Neural-network predictions for known or invented materials (not calculations):

Crystal & Space group & System & Theory & Remark & Result \\
\hline
(0001) CsZn₃ surface & R3̄m, No. 166 & - & ML-r2SCAN+rVV10 & - & γ$_{surf}$ 0.28 J/m2 \\
La$_{2}$Cu$_{2}$In & P$\bar{3}$, #147 & - & ML-DFT-r2SCAN & - & enthalpy of formation -0.36 eV per atom \\
Sr$_{3}$Mg & C2/m, #12 & - & ML-r2SCAN+rVV10 & - & ħω_p 2.80 eV \\
La8InNi7Bi6S16O2 & Pmmn & - & ML-DFT-PBEsol & - & elastic shear modulus 37.0 GPa \\
Gd3Hf2ZrNi4P7 & Pm & - & ML-DFT-r2SCAN & - & enthalpy of formation -1.29 eV per atom \\
Mo on 6H-SiC(000-1) & - & - & ML-DFT-r2SCAN & - & γ$_{int}$ 1.83 J/m2 \\
PtSe$_{2}$(0001) [P$\bar{3}$m1] grown on CaTiO$_{3}$(010) [Pnma] & - & - & ML-r2SCAN+rVV10 & this method failed a lab check & interface separation energy 0.49 J/m2 \\
Al2BiP & I-42d & Ga on Al's site & an ML model of the study of a defect (r2SCAN+rVV10, against HSE06's band edges) & further charges may be stable & defect formation energy E$_{f}$ (E$_{F}$ at midgap, most favorable chemical potentials) 0.11 eV \\
Mo3Os on H-terminated diamond(001) & - & - & ML-r2SCAN with HSE06 band edges & this method failed a lab check & Schottky barrier to the conduction band 4.61 eV \\
BeAl$_{2}$GeN$_{4}$ & Cmc2$_{1}$, #36 & - & ML-r2SCAN+rVV10 & - & directionally averaged lattice thermal conductivity κ$_{l}$ at 300 K for a monoisotopic composition (Peierls–Boltzmann equation, r2SCAN) 90 W/(m·K) \\
amorphous Si–La–Mg–Al–O (14 at.% Si, 10.5 at.% La, 8.6 at.% Mg, 5.8 at.% Al and 61.1 at.% O) & - & - & ML-DFT-HSE06 & a learned potential made the glass & predicted E$_{g}$ including tail states 5.55 eV \\
Rb2LaSnTe6 & P-1 & - & ML-r2SCAN+rVV10 & - & average electron effective mass 0.51 mₑ \\
amorphous GeSiS (atomic ratio Ge:Si:S = 3:15:82) & - & - & ML-r2SCAN+D3 & a learned potential made the glass & energy of formation -0.27 eV per atom \\
bilayer NbOsS4 & - & - & ML-r2SCAN+rVV10 & this method failed a lab check & separation work 0.370 J/m2 \\
HfSe & I4$_{1}$md, #109 & (105) facet & ML-r2SCAN+rVV10 & - & γ$_{surf}$ 1.83 J/m2 \\
Ru2B3 on O-terminated diamond(110) & - & - & ML-r2SCAN with HSE06 band edges & this method failed a lab check & Schottky barrier to the conduction band 3.39 eV \\